{"formula": "MgAu(110)/hexagonal NbN(10-10)", "xc": "ML-r²SCAN+rVV10", "contact potential difference [eV]": -1.53}